Properties predicted by machine learning for known or invented materials (not calculations):

When a Mg atom occupying a Ga lattice site (Mg_Ga) in monoclinic gallium sesquioxide (C2/m) is calculated with ML-PBE0 (remark: further charges may be stable), the (+/0) charge transition level above the VBM is 0.69 eV.